# A fitted model's guesses for real and hypothetical materials (not first-principles results)

With ML-r2SCAN, we obtain for the scandium titanium nickel sulfide Sc₁₈Ti₂Ni₃S₈ in Pmm2 a spin polarization P at the Fermi energy of 1 %.
With ML-r2SCAN, we obtain for Ti₅TaN₅O in C2/m a net magnetization of 0.000 μB/atom.